According to ML-DFT-r2SCAN, Pb2C (Cmmm) has an estimated E_gap of 0.00 eV.
At the ML-DFT-r2SCAN level, trigonal Al8Sc3Mg (P3m1) shows an estimated E_gap of 0.00 eV.